compound, theory, remark, ΔE_form [eV atom⁻¹]
"non-crystalline silicon yttrium oxynitride (Y/(Si+Y) = 0.34, N/(N+O) = 0.22)", ML-r2SCAN, a learned potential made the glass, -2.8